Compound, Space group, System, Theory, Remark, Result
Pd5Pt3Co, P-6m2, -, ML-r²SCAN, -, shear elastic modulus 64 GPa
two-layer MnBi2Te4, -, -, ML-r2SCAN+rVV10, this method failed a lab check, ideal work of separation 0.301 J/m2
amorphous S81Ba19 oxide, -, -, ML-r²SCAN, a learned potential made the glass, static dielectric constant ε0 7.03
PtF2, P212121, -, ML-r²SCAN, without LO-TO splitting, highest phonon wavenumber at q = 0 (without LO–TO splitting) 547 1/cm
NbAs(001) on a BaH2(011) substrate, -, -, ML-r2SCAN+rVV10 with HSE06 band edges, this method failed a lab check, electron Schottky barrier 0.86 eV
Sc2C3, I-43d, (310) surface plane, ML-r²SCAN, -, work function φ 3.08 eV
Na2Fe(NbO4)2·6H2O, P2_1/c, -, ML-r2SCAN+U, -, B0 44.6 GPa
CoCuF3, C2/m, "(100) surface plane, from the bulk band edges", ML-HSE06, -, ionization potential (IP) 5.87 eV
amorphous phosphorus-sulfur (41 at.% P and 59 at.% S), -, -, ML-r2SCAN+rVV10, a learned potential made the glass, E 13.3 GPa
Al4CdAs4Se, R3m, Se-on-As antisite (SeAs), ML-HSE06, further charges may be stable, ε(0/+) − Ev 2.25 eV
AlNiSi2P4, I-42m, -, ML-HSE06+D3, -, predicted Eg 0.13 eV
BaTaAs2S8, C2/m, "Ba vacancy migration, ion charge: 2, path: the easiest", ML-HSE06 on a learned potential's paths, -, activation barrier for hopping 1.05 eV
SnPtF6, C2/m, -, ML-r²SCAN, without LO-TO splitting, highest phonon wavenumber at q = 0 (without LO–TO splitting) 648 1/cm
Al5Pd4Ti, Pm, -, ML-r²SCAN, -, predicted Eg 0.00 eV
Al4Ba3O9, P-1, "Sc substituting for Al (ScAl), growth conditions most conducive to defect formation", ML-r2SCAN with HSE06 band edges, further charges may be stable, formation energy with the Fermi level at midgap 0.61 eV
Pt8Ba8Te8SO47, P1, vacant Ba site (VBa), ML-r2SCAN+rVV10 with HSE06 band edges, further charges may be stable, ε(−/0) − Ev 0.82 eV